# Values estimated by a neural network for known or invented materials

Calculations on Zn<sub>5</sub>OS<sub>4</sub> in No. 119 with ML-GW (G₀W₀@r2SCAN) yield a predicted minimum vertical band gap in the presence of SOC of 3.01 eV.